Estimates, from a fitted model

Columns: ML-estimated nanoindentation hardness [HV]; ML-estimated formation enthalpy [eV per atom]; ML-estimated Debye θ [K]
Na(SSn)2 108, -0.67, 219
BaLa4Zr5O17 1039, -3.81, 485
B0.99O0.11Co 1713, -0.39, 721
I1.69Pt1.31 150, -0.16, 134
TmCuBi 287, -0.55, 222
CeEuCuSe3 203, -1.77, 216
Ni1.68Rh0.32P 515, -0.59, 381
C0.1Si0.9O2 882, -2.96, 569
Gd3.42FeMg1.58 193, -0.12, 201
Ti2SiC 542, -0.85, 714
ordered Mg0.2Cd0.8Te 89, -0.60, 161
Ag0.6Sb0.4 160, 0.00, 169
BaErAgSe3 (Cmcm, #63) 190, -1.73, 210
GaCoNiPd 274, -0.32, 330
V3Zn 540, -0.07, 386
BaAl0.06B5.94 2931, -0.46, 777
V0.3Ta0.7B2 (P6/mmm) 2935, -0.68, 723
Rb3TbSe3 82, -1.66, 152
AgH (silver monohydride) 116, 0.19, 233
Bi2Ni 222, -0.02, 158
SrS4O13 (C2/c, #15) 227, -1.70, 297
TaAu2 315, -0.11, 240
Ca0.87Eu0.13B6 2628, -0.46, 793
Cr0.9Fe0.1 682, 0.07, 571
SiRh5O2 774, -0.87, 350
Ta0.67Re0.33 608, -0.30, 310
CPt 805, 0.29, 319
CoGePd 484, -0.34, 308
CdB6 2301, -0.04, 784
NiSn4 227, -0.16, 232
Cu2Cd0.6Mg0.4SnS4 274, -0.60, 279
Pt2AlB2 1209, -0.44, 327